Estimated by a model fitted to DFT

## polar orthorhombic HfO2, Nb atom occupying a Hf site paired with a vacant O site
estimated HSE06 results
remark: shallow levels aren't counted
transition level for +2/+1 relative to the VBM: 3.59 eV

## 4H-SiC, As on Si's site next to Pt on C's site
ML-predicted HSE06 results
remark: shallow levels aren't counted
transition level above valence band (0/-1): 2.48 eV